Cs₂TeO₄ (011) (Fddd)/GaAs (111)B (F4̄3m) stack by ML-r2SCAN+rVV10 (remark: this method failed a lab check) -> work of separation 0.62 J/m²
orthorhombic Tl₃Pd₅ (Cmcm), (010) slab by ML-DFT-r2SCAN -> work function 4.16 eV
monoclinic UAcNaO₅ (C2/c) by ML-DFT-r2SCAN -> predicted band gap 2.29 eV
orthorhombic ZnBi₂O₁₀As₂ (Fdd2) by ML-DFT-r2SCAN -> mean electron mass 1.16 m_e
tetragonal Rh₁₅La₅B₄ (P4/mmm) by ML-DFT-r2SCAN -> bulk modulus 170 GPa
orthorhombic Cu₂LaLi₄O₅ (Pmma) by ML-DFT-r2SCAN -> predicted band gap 0.13 eV
Ti3Cr2MoO12 (P2) by ML-DFT-r2SCAN -> predicted band gap 0.90 eV
hexagonal PdNi₄Fe (P6/mmm) by ML-DFT-r2SCAN -> energy of formation -0.03 eV/atom
Bi(0001) on InTaO4(010) (wolframite structure) by ML-r2SCAN+rVV10 (remark: this method failed a lab check) -> work of separation 0.48 J/m²
trigonal YSiBO₅ (P3₁21), interstitial aluminum atom by an ML model of the study of a defect (r2SCAN, against HSE06's band edges) (remark: further charges may be stable) -> defect's formation energy in mid-gap, under the growth that favours it 3.82 eV
AlAs0.25Sb0.75/GaAs0.9375Sb0.0625 on In0.375Al0.625As(001) by ML-HSE06 + spin-orbit coupling (remark: this method failed a lab check) -> hole barrier from the first layer into the second 0.12 eV
orthorhombic Zn₅RhLa₂ (Cmcm) by ML-DFT-r2SCAN -> bulk modulus 73 GPa